Properties predicted by machine learning for materials that may not exist:

ML-HSE06 hybrid DFT run on NiPd2PtO7 (space group P-1, no. 2) finished: predicted band gap = 1.6 eV
ML-HSE06 hybrid DFT run on Mo3S7Br4 (space group C2/m) finished: predicted band gap = 2.6 eV
ML-HSE06 hybrid DFT run on CPOF5 (space group P1, no. 1) finished: predicted band gap = 8.6 eV
ML-HSE06 hybrid DFT run on Ac3NiGa2O9 (space group P-3m1, no. 164) finished: predicted band gap = 0.0 eV
ML-HSE06 hybrid DFT run on gadolinium oxyorthosilicate (Gd2SiO5) (space group Pnma, no. 62) finished: predicted band gap = 6.1 eV
ML-HSE06+D3 run on Y2CuBi2 (space group R3m) finished: predicted band gap = 0.0 eV
ML-HSE06 hybrid DFT run on K3ScTe3 (space group C2/m, no. 12) finished: predicted band gap = 2.8 eV
ML-DD-RSH-CAM with spin-orbit coupling run on GdZrF7 (space group C2, no. 5) finished: predicted band gap = 11.3 eV
ML-HSE06 hybrid DFT run on Pt6MoSe14 (space group P6_3/m, no. 176) finished: predicted band gap = 0.4 eV
ML-HSE06 hybrid DFT run on strontium thorate (SrThO3) (space group Pnma, no. 62) finished: predicted band gap = 5.7 eV
ML-HSEsol run on Cs2CdSnTe4 (space group I-42m, no. 121) finished: predicted band gap = 1.6 eV
ML-HSE06 hybrid DFT run on Ba3SrLaS10 (space group I4/mmm, no. 139) finished: predicted band gap = 1.8 eV
ML-HSE06 hybrid DFT run on NaHgVF6 (space group P4_2nm, no. 102) finished: predicted band gap = 3.1 eV
ML-DD-r2SCANH with spin-orbit coupling run on La3Dy9Te4I28 (space group R3, no. 146) (remark: 4f levels left out) finished: predicted band gap = 3.5 eV
ML-DD-r2SCANH with spin-orbit coupling run on LiCu2NbS4 (space group Ama2, no. 40) finished: predicted band gap = 3.2 eV
ML-HSE06 hybrid DFT run on SnRbCa4 (space group I-42d) finished: predicted band gap = 0.0 eV